Estimates, from a fitted model

# ML-estimated lattice constant a [Å]; ML-estimated highest phonon frequency ω_max [cm^-1]
hexagonal CsZnP (P6_3/mmc) = 4.162 315
cubic Er3.95Fe0.67Ga12Dy0.05 (Im-3m) = 8.77 245
hexagonal Cr6Bi5O15F3 (P6_3/m) = 6.53 706
hexagonal Ti5.096Si2.712Al0.144In0.048 (P6_3/mcm) = 7.53 441
trigonal K2BaTa2CoO8 (P-3m1) = 4.629 839
hexagonal Zr2TiS (P6_3/mmc) = 4.405 382
Mg0.04Hg0.96Te (F-43m) = 6.75 174
tetragonal NaV2SiH4O9 (P4_2/mcm) = 7.53 2264